Surrogate-model predictions

4H-SiC, Sn on C's site next to interstitial Be by estimated HSE06 -> binding energy evaluated at the conduction band's bottom 0.54 eV